A fitted model's guesses for known or invented materials:

When Pt2Nb5Ta5 in P2_1/m is calculated with ML-DFT (r2SCAN), the plasma frequency is 3.46 eV.

We ran ML-DFT (r2SCAN) on Hg2Cd2ZnS5 in C2 and found that its energy of formation is -0.61 eV/atom.

We ran ML-r²SCAN+rVV10 on amorphous Si54Ge26Ir20 oxide (remark: a learned potential made the glass) and found that its formation energy is -2.41 eV/atom.

When F on O's site in Ca4LaO(BO3)3 in Cm is calculated with ML-r²SCAN with HSE06 band edges (remark: further charges may be stable), the transition level above valence band (0/-1) is 5.53 eV.

We ran ML-DFT (r2SCAN) on a dilute Cr solute in Pd in P63/mmc and found that its heat of solution from its element is -0.61 eV.

We ran ML-DFT (r2SCAN) on the (0001) surface of Mo2Pb3Si in P63/mmc and found that its work function is 3.92 eV.

When a Cd_Zn center in Zn4CdS5 in P3m1 (in the growth that favours it most) is calculated with ML-r²SCAN with HSE06 band edges (remark: further charges may be stable), the formation energy with Fermi level in mid gap is -0.03 eV.

We ran ML-r²SCAN+U on CrGaCdO4 in Imma and found that its mean electron mass is 0.32 m_e.

We ran an ML model of the study of adsorption in HSE06+D4 (starting from r²SCAN's structures) on CuRh3(111) in Pm-3m and found that its adsorption energy of F by HSE06+D4 is 0.01 eV.

When the TiTe/InP(001) interface is calculated with ML-r²SCAN with HSE06 band edges (remark: this method failed a lab check), the electron barrier is 0.23 eV.

When RhCoCaAs2 in I-4m2 is calculated with ML-DFT (r2SCAN), the estimated band gap is 0.00 eV.

When W2Zr3N3 in P4/nmm is calculated with ML-r²SCAN, quasi-harmonic to first order, the mean linear thermal expansion at 300 K by r2SCAN is 5.7 10⁻⁶/K.

We ran ML-hybrid DFT (HSE06) on SiAsTeSe glass (atomic ratio Si:As:Te:Se = 12:33:13:42) (remark: a learned potential made the glass) and found that its estimated gap without tail states is 2.10 eV.

We ran ML-DFT (r2SCAN) on Mn2Te2Se in C2/m and found that its bulk modulus is 40.0 GPa.

We ran ML-r²SCAN+rVV10 on the (001) surface of CdB5O7F3 in P21 and found that its ionization energy is 8.66 eV.

We ran ML-hybrid DFT (HSE06) on a N_As center in SrBa2As4 in Fdd2 (remark: further charges may be stable) and found that its transition level above valence band (+1/0) is 0.37 eV.